Surrogate-model predictions

Q: What does surrogate HSE06 give for Fe substituting for Sr complexed with Fe substituting for Sr in antiferrodistortive TiSrO3?
A: The pair binding energy (Fe_Sr[1-] + Fe_Sr[1-] ⇌ (Fe_Sr-Fe_Sr)[2-], energy cost of separating the pair) is -0.01 eV.

Q: What does surrogate HSE06 give for interstitial vanadium complexed with interstitial Be in zinc-blende AlAs (F-43m, #216)?
A: The pair binding energy (Be_i[0] + vanadium_i[0] ⇌ (Be_i-vanadium_i)[0], energy cost of separating the pair) is 0.78 eV.

Task: estimate the ML-estimated HSE06 result for Cu on Ga's site next to S on P's site in zinc-blende GaP (F-43m).
Answer: pair binding energy (Fermi level in the middle of the gap, energy cost of separating the pair) 1.15 eV

Task: estimate the surrogate HSE06 result for Y substituting for Hf complexed with Be substituting for Hf in ferroelectric orthorhombic HfO2.
Answer: pair binding energy (Be_Hf[1+] + Y_Hf[1-] ⇌ (Be_Hf-Y_Hf)[0], energy cost of separating the pair) 1.12 eV